Surrogate-model predictions

At the ML-HSE06 level, hafnium on the lanthanum site neighboring the lithium interstitial in A-La₂O₃ shows a pairing energy for Hf(La)′ + Liᵢ′ ⇌ (Hf(La)–Liᵢ)′′ (energy cost of separating the pair) of 0.28 eV.
According to ML-predicted HSE06, boron on the silicon site neighboring indium on the carbon site in 4H-SiC (remark: shallow levels aren't counted) has a transition level ε(1-/2-) measured down from the CBM of 0.52 eV.
At the ML-r2SCAN level, In migration by the vacancy mechanism in HfO2 in Pca21 (polar orthorhombic, on Hf's site, paired with a vacancy of Hf, charge -5) shows a migration barrier of 2.42 eV.
According to estimated HSE06, arsenic on the nitrogen site neighboring yttrium on the aluminum site in AlN (aluminum nitride) has a pairing energy for As(N)••• + Y(Al)• ⇌ (As(N)–Y(Al))•••• (energy cost of separating the pair) of 0.96 eV.
According to ML-predicted HSE06, antimony on the cadmium site neighboring the hydrogen interstitial in CdTe (cadmium telluride) (remark: shallow levels aren't counted) has a transition level ε(2+/0) measured from the VBM of 0.9 eV.
According to ML-estimated HSE06, the iron interstitial neighboring the vanadium interstitial in GaN (gallium nitride) has a pairing energy for neutral pair from neutral constituents (energy cost of separating the pair) of 0.9 eV.
According to surrogate HSE06, the carbon interstitial neighboring the potassium interstitial in alpha-quartz SiO₂ in P3₂21, #154 has a pairing energy for neutral pair from neutral constituents (energy cost of separating the pair) of 3.98 eV.
According to surrogate r2SCAN, vacancy-mediated selenium diffusion on the oxygen sublattice in bixbyite In₂O₃ in Ia3̄, #206 (q=0) has a migration barrier of 2.73 eV.
According to ML-predicted HSE06, N on O's site next to Zr on Sn's site in rutile SnO2 in P42/mnm (remark: shallow levels aren't counted) has a transition level ε(5+/4+) measured from the VBM of 0.59 eV.
According to ML-r2SCAN, Mn migration by the interstitial mechanism in GeO2 in P42/mnm (rutile, charge +1) has a migration barrier of 0.88 eV.
According to ML-predicted HSE06, chlorine on the oxygen site neighboring hafnium on the zirconium site in monoclinic ZrO₂ in P2₁/c, #14 has a pairing energy for Fermi energy at mid-gap (energy cost of separating the pair) of 0 eV.
According to surrogate HSE06, silver on the boron site neighboring arsenic on the nitrogen site in h-BN in P6₃/mmc, #194 has a pairing energy for neutral pair from neutral constituents (energy cost of separating the pair) of 3.34 eV.
At the ML-predicted HSE06 level, the potassium interstitial neighboring the oxygen interstitial in β-Si₃N₄ shows a pairing energy for Kᵢ• + Oᵢ′′ ⇌ (Kᵢ–Oᵢ)′ (energy cost of separating the pair) of 2.04 eV.
According to ML-HSE06, beryllium on the gallium site neighboring zirconium on the gallium site in GaAs (gallium arsenide) has a pairing energy for Fermi energy at mid-gap (energy cost of separating the pair) of 0.31 eV.
At the surrogate HSE06 level, strontium on the zirconium site neighboring the chromium interstitial in ZrSiO₄ in I4₁/amd, #141 shows a pairing energy for Fermi energy at the valence band edge (energy cost of separating the pair) of 0.64 eV.
According to ML-predicted HSE06, arsenic on the oxygen site neighboring magnesium on the hafnium site in HfZrO₄ (hafnium zirconium oxide) in Pc, #7 (long-range-ordered alloy) has a pairing energy for neutral pair from neutral constituents (energy cost of separating the pair) of 4.31 eV.
According to ML-estimated r2SCAN, vacancy-mediated tantalum diffusion on the titanium sublattice in rutile TiO₂ in P4₂/mnm, #136 (q=-3) has a migration barrier of 2.41 eV.
At the estimated HSE06 level, sulfur on the oxygen site neighboring a magnesium-site vacancy in MgO (magnesium oxide) (remark: shallow levels aren't counted) shows a transition level ε(0/2-) measured from the VBM of 2.18 eV.
According to ML-predicted HSE06, germanium on the gallium site neighboring oxygen on the phosphorus site in GaP (gallium phosphide) has a pairing energy for Ge(Ga)• + O(P)′ ⇌ (Ge(Ga)–O(P))× (energy cost of separating the pair) of 1.23 eV.
According to surrogate r2SCAN, interstitial calcium (Caᵢ) diffusion in AlAs (aluminum arsenide) (q=+2) has a migration barrier of 1.53 eV.
According to ML-HSE06, aluminum on the germanium site neighboring boron on the germanium site in zinc-blende SiGe (long-range-ordered alloy) has a pairing energy for Fermi energy at the valence band edge (energy cost of separating the pair) of -0.27 eV.
At the ML-estimated HSE06 level, interstitial ruthenium (Ruᵢ) diffusion in ZnSe (zinc selenide) (q=0) shows a migration barrier of 0.8 eV.
According to estimated HSE06, Sn on In's site next to Ti on Zn's site in InGaZnO4 in P2/m (an ordered alloy) has a pairing energy for Sn(In)• + Ti(Zn)•• ⇌ (Sn(In)–Ti(Zn))••• (energy cost of separating the pair) of -0.57 eV.
At the surrogate HSE06 level, calcium on the gallium site neighboring silicon on the gallium site in beta-Ga₂O₃ in C2/m, #12 shows a pairing energy for neutral pair from neutral constituents (energy cost of separating the pair) of 3.98 eV.
According to surrogate HSE06, silicon on the copper site neighboring a copper-site vacancy in Cu₂O (copper oxide) in Pn3̄m, #224 has a pairing energy for Si(Cu)• + V(Cu)′ ⇌ (Si(Cu)–V(Cu))× (energy cost of separating the pair) of 0.88 eV.
According to estimated HSE06, a silicon vacancy neighboring the carbon interstitial in Si has a pairing energy for neutral pair from neutral constituents (energy cost of separating the pair) of 3.23 eV.
According to ML-predicted HSE06, rhenium on the zinc site neighboring tin on the zinc site in ZnO (zinc oxide) (remark: shallow levels aren't counted) has a transition level ε(3+/2+) measured from the VBM of 1.68 eV.
At the surrogate HSE06 level, tin on the aluminum site neighboring zinc on the aluminum site in alpha-Al₂O₃ (remark: shallow levels aren't counted) shows a transition level ε(2+/1+) measured from the VBM of 0.15 eV.
According to surrogate r2SCAN, Fe migration by the interstitial mechanism in YOF in R-3m (rhombohedral, charge +2) has a migration barrier of 2.38 eV.
According to ML-r2SCAN, Zn migration by the interstitial mechanism in C in Fd-3m (diamond-cubic, charge 0) has a migration barrier of 1.71 eV.
According to surrogate HSE06, zinc on the calcium site neighboring a fluorine-site vacancy in CaF₂ (calcium fluoride) in Fm3̄m, #225 has a pairing energy for Zn(Ca)• + V(F)• ⇌ (Zn(Ca)–V(F))•• (energy cost of separating the pair) of 0.04 eV.
According to ML-predicted HSE06, interstitial beryllium (Beᵢ) diffusion in bulk 2H-WS₂ in P6₃/mmc, #194 (q=+2) has a migration barrier of 0.64 eV.